* ZrPdIn2 (space group Cmcm, No. 63): ML-r²SCAN bulk modulus B_0 114 GPa
* amorphous In42Sn31Nb20Mg7 oxide: ML-r2SCAN+rVV10 (remark: a learned potential made the glass) ΔE_form -2.10 eV/atom
* InGaN2(010) [wurtzite (10-10)] covered by FeSi(110): ML-r2SCAN+rVV10 with HSE06 band edges valence band offset of the film with respect to the substrate 1.01 eV
* F-43m BeS(110) on Fd-3m LaNi2(110): ML-r2SCAN+rVV10 (remark: this method failed a lab check) work of separation W_sep 1.61 J m⁻²
* CuZn(110) on C-ended Ti3AlC(001) (antiperovskite structure): ML-r2SCAN+rVV10 (remark: this method failed a lab check) work of separation W_sep 2.78 J m⁻²
* Cs3CoBr5 (space group I4/mcm, No. 140): ML-r2SCAN+U+rVV10 (remark: without LO-TO splitting) top zone-centre optical mode 240 cm^-1
* YSbO4 (space group I41/amd, No. 141), O_i defect: ML-r2SCAN with HSE06 band edges (remark: further charges may be stable) (+/0) donor level above the valence band 1.24 eV
* Ta4Nb2C3P3(33-1) slab (space group C2/c, No. 15): an ML model of the study of adsorption in HSE06+D4 (starting from r2SCAN's structures) E_ads of CO (HSE06+D4) -1.52 eV
* bismuth-II, isolated Ag impurity: ML-r2SCAN+rVV10 ΔH_sol (elemental solute reference) 0.72 eV
* Mn (space group Fm-3m), (331) surface: ML-r²SCAN E_vac − E_F 4.07 eV
* C11H11FN2OZr (space group P-1, No. 2): ML-r2SCAN+rVV10 ΔH_f -0.36 eV/atom
* Ca2VO3(10-12) slab (space group P-3m1, No. 164): ML-r²SCAN γ_surf 0.94 J m⁻²